Machine-learning estimates, not calculations

Calculations on Pt3Si(10-1) with an AlB2-type YSi2(10-11) overlayer with ML-estimated r2SCAN+rVV10 yield a work of separation W_sep of 3 J m-2. With ML-estimated r2SCAN+rVV10, we obtain for FeAl3Si2(110) with an Ir(111) overlayer a work of separation W_sep of 4.9 J m-2. With ML-estimated r2SCAN+rVV10, we obtain for Cs2TeCl6(111) with a fcc Co(110) overlayer (remark: this method failed a lab check: work of separation) a work of separation W_sep of 1.1 J m-2. With ML-estimated r2SCAN+rVV10, we obtain for TiO2(100) [P4_2/mnm] with a ZrB2(10-11) overlayer (remark: this method failed a lab check: work of separation) a work of separation W_sep of 1.6 J m-2. With ML-estimated r2SCAN+rVV10, we obtain for Si(100) with a ZrIr3(100) overlayer (remark: this method failed a lab check: work of separation) a work of separation W_sep of 5.9 J m-2. With ML-estimated r2SCAN+rVV10, we obtain for YGa2(0001) with a Nb3Pt(111) overlayer a work of separation W_sep of 4.1 J m-2. Calculations on P63/mmc NiSb(0001) on R-3m RbErO2(10-14) with ML-estimated r2SCAN+rVV10 (remark: this method failed a lab check: work of separation) yield a work of separation W_sep of 1.4 J m-2. Calculations on LaRhO3(001) with an AlAs(110) overlayer with ML-estimated r2SCAN+rVV10 yield a work of separation W_sep of 2.6 J m-2. With ML-estimated r2SCAN+rVV10, we obtain for TiAl(110) with a Sn(110) overlayer a work of separation W_sep of 2 J m-2. Calculations on P6/mmm HfB2(0001) on Fm-3m PbF2(111) with ML-estimated r2SCAN+rVV10 (remark: this method failed a lab check: work of separation) yield a work of separation W_sep of 2.3 J m-2. With ML-estimated r2SCAN+rVV10, we obtain for Zr3O(0001) with a RhTe(10-10) overlayer a work of separation W_sep of 3.2 J m-2. With ML-estimated r2SCAN+rVV10, we obtain for Cmce P(010) on Pm-3m LaAlO3(110) a work of separation W_sep of 0.4 J m-2. Calculations on Fm-3m Mg2Si(110) on I4/mcm TlInSe2(110) with ML-estimated r2SCAN+rVV10 yield a work of separation W_sep of 1 J m-2. Calculations on WB2(0001) with a LuIr2(110) overlayer with ML-estimated r2SCAN+rVV10 yield a work of separation W_sep of 5.4 J m-2. With ML-estimated r2SCAN+rVV10, we obtain for P6222 NbGe2(0001) on Pm-3m BaMoO3(111) a work of separation W_sep of 2.9 J m-2. Calculations on FeSn(20-21) with a Cu(100) overlayer with ML-estimated r2SCAN+rVV10 yield a work of separation W_sep of 2.6 J m-2.